Within ML-r²SCAN, Y3Pt7Cu2 (space group R-3m) is found to have a ratio of absorption cross-section to particle volume for a small sphere suspended in water at wavelengths of 700 to 1350 nm of 4.26 μm²/μm³.
RuLi₂Cl₆ (space group P1̄, no. 2) was studied in ML-r²SCAN+rVV10, where its magnon energy bandwidth equals 10.2 meV.